Surrogate-model predictions for real and hypothetical materials:

The (0001) surface plane of CsNbN2 [R-3m] was studied in ML-r2SCAN, where its ionization energy equals 1.42 eV. The (001) surface plane of Ra2SiO4 [Pnma] was studied in ML-r2SCAN, where its ionization energy equals 3.99 eV. Within ML-r2SCAN+rVV10, the (101) surface plane of KHoInCuHgTe5 [I-42d] (remark: 4f levels left out) is found to have an ionization energy of 4.70 eV. The (100) surface plane of Al2F7 [I-4m2] was studied in ML-r2SCAN+rVV10, where its ionization energy equals 10.21 eV.